Surrogate-model predictions for real and hypothetical materials:

When Bi₂TeS₂ (P4/ncc) is calculated with ML-r2SCAN+rVV10, the hole mass is 0.47 m_e.

When Hg₃Fe₂O₆ (P1) is calculated with ML-r2SCAN meta-GGA, the formation energy is -0.94 eV/atom.